All values below are estimates from a machine-learned model of what the named method would give, not calculations or measurements. Some random noise has been added.

Next is the nearest-neighbour pair of one Ca atom in place of a host Ge atom and Be on the Ge sublattice in germanium (remark: all defects neutral), where surrogate HSE06 puts the pair binding energy at about 1.48 eV.
Density functional theory with surrogate HSE06 puts the stepwise interstitial binding energy for Ge containing a single H interstitial attached to the vacancy-dopant cluster Te2V (remark: all defects neutral) at 2.0 eV.
The surrogate HSE06 number for the incremental interstitial binding energy of the vanadium interstitial held at a monovacancy with three In substituted in its first shell in silicon (remark: all defects neutral) is 1.99 eV.
Q: What is the surrogate HSE06 binding energy (drop in energy from two distant neutral defects to one neutral pair) for the Fe interstitial and an empty Ge lattice site side by side in SiGe, ordered as zinc blende (the real alloy is random)? A: 3.7 eV.
With the surrogate HSE06 functional, the neutral-interstitial binding energy for the complex formed when S at an interstitial site joins a vacancy whose nearest neighbours include four Mg in silicon works out to about 4.6 eV.
The short answer is that the surrogate HSE06 capture energy (drop in energy on adding one neutral interstitial to the neutral cluster) for the Sc_i defect bound to the Se2V complex in silicon is 2.4 eV.
Going by surrogate HSE06, the pair dissociation energy (energy needed to split the neutral pair into isolated neutral defects) for a defect pair in SiGe, ordered as zinc blende (the real alloy is random) with C occupying one Si site next to Ta at an interstitial site should be about 0.3 eV.
With surrogate HSE06, the association energy (energy released on pairing, with all species neutral) for substitutional F on the Si site with substitutional B on the Ge site as its nearest neighbour in SiGe, ordered as zinc blende (the real alloy is random) is about 1.1 eV.
For the pair binding energy (neutral charge states, negative if unbound) for a single Pd atom replacing Ge and a single As atom replacing Si on neighbouring sites in SiGe, the surrogate HSE06 value is about 1.37 eV.
As for one Be atom in place of a host Ge atom and Ni at a site normally held by Ge on neighbouring sites in Ge, the binding energy (drop in energy from two distant neutral defects to one neutral pair) with surrogate HSE06 comes out at -0.23 eV.
At the surrogate HSE06 level, the neutral-pair binding energy for substitutional N with a single Mn interstitial as its nearest neighbour in germanium is about 3.19 eV.
With surrogate HSE06, the neutral-pair binding energy (positive when the pair is more stable than its separate neutral parts) for substitutional Y adjacent to S at an interstitial site in Ge (Fd-3m) is 2.01 eV.
For the incremental binding energy (separate cluster and interstitial minus the combined complex, all neutral) of interstitial Ag added to the Bi3V complex in Si, surrogate HSE06 yields 1.82 eV.
Using surrogate HSE06, we find that the pairing energy (isolated neutral defects minus neutral pair, positive if bound) for a single F interstitial adjacent to Co at an interstitial site in Ge is about 0.84 eV.
As for a single Zr atom replacing Ge immediately neighbouring one W atom in an interstitial position in germanium, the binding energy (energy released when two neutral defects form a neutral pair) with surrogate HSE06 comes out at 1.7 eV.
Surrogate HSE06 trap binding energy (last interstitial only, all species neutral, positive if trapped) for the vacancy-centred Mg2V cluster in Ge (Fd-3m) after capturing the Co_i defect: 1.7 eV.
